ML-r2SCAN+rVV10 predicts that a hexagonal MoP(0001)/trigonal Te(10-10) stack (remark: this method failed a lab check) has a work of separation per unit area of 3.20 J/m^2. ML-r2SCAN+rVV10 gives a hexagonal Ta2AlC(0001)/TiSi2(021) (Cmcm) stack (remark: this method failed a lab check) a work of separation per unit area of 4.44 J/m^2. ML-r2SCAN+rVV10 gives a monoclinic MgMoO4(010)/rhombohedral Bi2Se3(0001) stack (remark: this method failed a lab check) a work of separation per unit area of 0.23 J/m^2. ML-r2SCAN+rVV10 predicts that a monoclinic MoTe2(001)/hexagonal Ti(0001) stack (remark: this method failed a lab check) has a work of separation per unit area of 1.93 J/m^2. ML-r2SCAN+rVV10 predicts that a cubic TiN(100)/tetragonal Si3Ge(112) [diamond structure (110)] stack (remark: this method failed a lab check) has a work of separation per unit area of 1.37 J/m^2. ML-r2SCAN+rVV10 gives I4/mmm WSi2(001) on R32 Ga7Te10(01-12) (remark: this method failed a lab check) a work of separation per unit area of 1.25 J/m^2. ML-r2SCAN+rVV10 gives a cubic TlCl(110)/orthorhombic SrSnO3(010) stack (remark: this method failed a lab check) a work of separation per unit area of 1.01 J/m^2. ML-r2SCAN+rVV10 gives a tetragonal ZrSiO4(110)/tetragonal MnF2(100) stack (remark: this method failed a lab check) a work of separation per unit area of 1.38 J/m^2. ML-r2SCAN+rVV10 gives a cubic KTaO3(110)/cubic Ag2MoO4(110) stack (remark: this method failed a lab check) a work of separation per unit area of 1.34 J/m^2. ML-r2SCAN+rVV10 gives Pm-3m ScRh3(110) on Im-3m Ta(100), fit 2 (remark: this method failed a lab check) a work of separation per unit area of 5.67 J/m^2. ML-r2SCAN+rVV10 gives a rhombohedral Bi2Te3(0001)/cubic LaPd3(111) stack (remark: this method failed a lab check) a work of separation per unit area of 1.32 J/m^2. ML-r2SCAN+rVV10 predicts that an orthorhombic CaPtO3(010)/tetragonal TiGa3(101) stack (remark: this method failed a lab check) has a work of separation per unit area of 4.30 J/m^2.